ML-r2SCAN predicts that SnScCaKTe₃Se₂ in No. 11 has a lattice vibrational free energy at 1000 K of -493 meV per atom.
ML-r2SCAN predicts that Y₂SrSi₂O₇F₂ in No. 2 has a lattice vibrational free energy at 1000 K of -195 meV per atom.
ML-r2SCAN gives K₂ScO₃I in No. 150 a lattice vibrational free energy at 1000 K of -346 meV per atom.
ML-r2SCAN+U+rVV10 gives C₄H₆NiO₆ in No. 14 a lattice vibrational free energy at 1000 K of 14 meV per atom.
ML-r2SCAN gives FeZrSi in No. 62 a lattice vibrational free energy at 1000 K of -294 meV per atom.
ML-r2SCAN+U predicts that MnSn(CaO3)2 in R-3 has a lattice vibrational free energy at 1000 K of -213 meV per atom.
ML-r2SCAN predicts that CaCuNiTe3 in P1 has a lattice vibrational free energy at 1000 K of -494 meV per atom.
ML-r2SCAN gives F₃CrS₄ in No. 82 a lattice vibrational free energy at 1000 K of -303 meV per atom.
ML-r2SCAN gives SnCo₉GeAs₂P₆ in No. 14 a lattice vibrational free energy at 1000 K of -286 meV per atom.
ML-r2SCAN+rVV10 gives CaSb₂F₁₂ in No. 2 a lattice vibrational free energy at 1000 K of -289 meV per atom.
ML-r2SCAN gives PdPtS in No. 198 a lattice vibrational free energy at 1000 K of -391 meV per atom.
ML-r2SCAN predicts that PuTh₂O₆ in No. 164 has a lattice vibrational free energy at 1000 K of -260 meV per atom.
ML-r2SCAN gives Nb2AlB2 in P4/mbm a lattice vibrational free energy at 1000 K of -195 meV per atom.
ML-r2SCAN predicts that ZnGeSiO₅ in No. 2 has a lattice vibrational free energy at 1000 K of -161 meV per atom.
ML-r2SCAN+U gives Co₄Cu₃MgO₁₂ in No. 31 a lattice vibrational free energy at 1000 K of -156 meV per atom.
ML-r2SCAN gives Gd3MnAlTe7 in P63 a lattice vibrational free energy at 1000 K of -504 meV per atom.